Estimates only: a machine-learned model predicted what each named method would give, and no value below is a calculation or measurement. Some random noise has been added.

In the ML-predicted r2SCAN description of a single Ag interstitial at the interface of Si(001) with an overlayer of Nb2Se (relaxed from COD 2106860) (remark: an idealized interface), the interfacial dopant segregation energy is about -1.76 eV.
What does ML-predicted r2SCAN give for the relaxed separation work of the Ir(001)/corundum-type Ga2O3(11-20) interface after the addition of 6.5 atoms/nm² of O (remark: not checked against measurements)? 1.0 J/m².
The ML-predicted HSE06 result for the neutral binding energy (referenced to the two isolated neutral defects, positive if pairing is favoured) of fluorite CeO2 containing the Re-on-Ce substitution and the Sc_Ce substitutional defect as nearest neighbours is 1.3 eV.
The ML-predicted r2SCAN functional places the interface segregation energy for Se substituting for Ge at the Ge(110) face beneath a layer of TiSi (remark: an idealized interface) at -2.5 eV.
In this work, the segregation energy (minimum dopant energy over interface sites minus its energy within the semiconductor) for the Zr interstitial at the junction of amorphous Tb2O3 and Si(001) (remark: an idealized interface; a learned potential made the glass) at the ML-predicted r2SCAN level is about -3.1 eV.
Within the ML-predicted HSE06 approximation, the defect-pair binding energy (all species neutral, positive for attraction) for one Nb atom in an interstitial position and the N-on-Si substitution in adjacent positions in the SiGe, ordered as zinc blende (the real alloy is random) lattice takes the value 2.5 eV.
Density functional theory with ML-predicted r2SCAN puts the interface segregation energy (referenced to the dopant inside the semiconductor, negative if the best interface site attracts it) for an interstitial Fe atom at the buried interface of CuGa2-covered Si(111) (remark: an idealized interface) at -1.0 eV.
Using ML-predicted HSE06, we find that the defect binding energy (pair and separate parts all uncharged, positive means bound) for an extra F atom between lattice sites directly beside the Cu-on-Si substitution in SiGe, ordered as zinc blende (the real alloy is random) is about 0.65 eV.
Turning to one W atom in an interstitial position added to a vacancy with three Be on neighbouring lattice sites in silicon, the ML-predicted HSE06 neutral-interstitial binding energy amounts to 1.94 eV.
What does ML-predicted HSE06 give for the neutral complex binding energy of a pair of adjacent defects in zinc-blende AlAs comprising one Ru atom in an interstitial position and the In_Al substitutional defect? about 0.23 eV.
System: the Cl_i defect at the Mg/Si(110) interface (remark: an idealized interface); functional: ML-predicted r2SCAN; segregation energy: -4.9 eV.
Property: neutral complex binding energy; system: the Ba-on-W substitution as a nearest neighbour of Ba at a site normally held by W in monolayer WS2; ML-predicted HSE06 value: 1.5 eV.
